Machine-learning estimates, not calculations

According to estimated r2SCAN+rVV10, the tetragonal Ta2B (001)/hexagonal InGaO3 (11-20) interface (remark: this method failed a lab check: work of separation) has a work of separation of 3.3 J/m^2.

At the estimated r2SCAN+rVV10 level, the cubic VH2 (110)/monoclinic HfS3 (001) interface (remark: this method failed a lab check: work of separation) shows a work of separation of 1.2 J/m^2.

According to estimated r2SCAN+rVV10, the orthorhombic YGe3 (010)/rhombohedral Ba3P2O8 (0001) interface (remark: this method failed a lab check: work of separation) has a work of separation of 0.6 J/m^2.

According to estimated r2SCAN+rVV10, P63/mmc Zr(0001) on P6/mmm NbB2(0001) has a work of separation of 7.6 J/m^2.

According to estimated r2SCAN+rVV10, the tetragonal MoSi2 (101)/cubic CoSi2 (111) interface has a work of separation of 2.8 J/m^2.

At the estimated r2SCAN+rVV10 level, the orthorhombic SrSn (010)/orthorhombic Fe3C (010) interface shows a work of separation of 1.8 J/m^2.

At the estimated r2SCAN+rVV10 level, the rhombohedral MoS2 (0001)/rhombohedral CaGa2As2 (10-14) interface shows a work of separation of 0.4 J/m^2.

According to estimated r2SCAN+rVV10, the orthorhombic YGe (001)/cubic MgO (100) interface (remark: this method failed a lab check: work of separation) has a work of separation of 0.6 J/m^2.

According to estimated r2SCAN+rVV10, Pm-3m Ti3AlC(110) on F-43m BP(110) (remark: this method failed a lab check: work of separation) has a work of separation of 3.3 J/m^2.

At the estimated r2SCAN+rVV10 level, the tetragonal PbTiO3 (210)/rhombohedral Cs2O (10-14) interface shows a work of separation of 1.7 J/m^2.

According to estimated r2SCAN+rVV10, P63/mcm Nb5N6(10-12) on I4/mmm NbGa3(101) has a work of separation of 2.6 J/m^2.

At the estimated r2SCAN+rVV10 level, the orthorhombic TiGe2 (111)/hexagonal Be (10-11) interface shows a work of separation of 2.1 J/m^2.

According to estimated r2SCAN+rVV10, the cubic Pt (111)/monoclinic Pd5B2 (201) interface has a work of separation of 3.4 J/m^2.

At the estimated r2SCAN+rVV10 level, P4/mmm FeNi(001) on R-3c Ti2O3(11-20) shows a work of separation of 2.8 J/m^2.

At the estimated r2SCAN+rVV10 level, the rhombohedral NaYS2 (0001)/monoclinic PbTi3O7 (001) interface shows a work of separation of 1 J/m^2.

At the estimated r2SCAN+rVV10 level, the tetragonal HfO2 (001)/SiO2 (101) (I-42d) interface shows a work of separation of 2.6 J/m^2.

According to estimated r2SCAN+rVV10, Cd(0001) on Ca-ended CaTiO3(010) (orthorhombic perovskite structure) (remark: this method failed a lab check: a work of adhesion's change between two substrates) has a work of separation of 0.5 J/m^2.

At the estimated r2SCAN+rVV10 level, the trigonal Sc2C (0001)/tetragonal BaCu2O2 (001) interface (remark: this method failed a lab check: work of separation) shows a work of separation of 2.5 J/m^2.

At the estimated r2SCAN+rVV10 level, the cubic Pt (111)/hexagonal Mg (0001) interface shows a work of separation of 3.7 J/m^2.

At the estimated r2SCAN+rVV10 level, the tetragonal In (101)/hexagonal NbSe2 (0001) interface shows a work of separation of 0.8 J/m^2.

At the estimated r2SCAN+rVV10 level, the orthorhombic Cu2SnTe3 (010)/rhombohedral PtCoO2 (01-12) interface shows a work of separation of 1.2 J/m^2.

According to estimated r2SCAN+rVV10, the rhombohedral PtCoO2 (01-12)/tetragonal TeO2 (110) interface (remark: this method failed a lab check: work of separation) has a work of separation of 0.8 J/m^2.

At the estimated r2SCAN+rVV10 level, R32 Ni3S2(21-31) on Pnma ThSe2(101) (remark: this method failed a lab check: work of separation) shows a work of separation of 0.5 J/m^2.

According to estimated r2SCAN+rVV10, the cubic VN (100)/tetragonal TeO2 (101) interface (remark: this method failed a lab check: work of separation) has a work of separation of 0.8 J/m^2.

At the estimated r2SCAN+rVV10 level, the tetragonal MgF2 (110)/cubic ZrCoBi (110) interface shows a work of separation of 0.5 J/m^2.

At the estimated r2SCAN+rVV10 level, the hexagonal AlTi4N3 (0001)/trigonal BaZnO2 (0001) interface (remark: this method failed a lab check: work of separation) shows a work of separation of 1.8 J/m^2.

According to estimated r2SCAN+rVV10, the tetragonal HgCdTe2 (001) [zincblende (100)]/trigonal Pr2O3 (0001) interface has a work of separation of 0.5 J/m^2.

According to estimated r2SCAN+rVV10, K (110) bonded to B-terminated aluminium diboride-type NbB2 (0001) (remark: this method has passed no lab check, and failed one on pairs that react) has a work of separation of 1.5 J/m^2.

According to estimated r2SCAN+rVV10, the cubic Ge (100)/trigonal MgAl2C2 (0001) interface has a work of separation of 1.2 J/m^2.

At the estimated r2SCAN+rVV10 level, Fm-3m Na2O(111) on Pnma Ca3AsN(110) shows a work of separation of 0.8 J/m^2.

At the estimated r2SCAN+rVV10 level, the orthorhombic Ti6Ge5 (010)/rhombohedral Y2C (0001) interface shows a work of separation of 2.7 J/m^2.

According to estimated r2SCAN+rVV10, P21/c MoO2(100) on Pnma SrCaGe(001) (remark: this method failed a lab check: work of separation) has a work of separation of 1.2 J/m^2.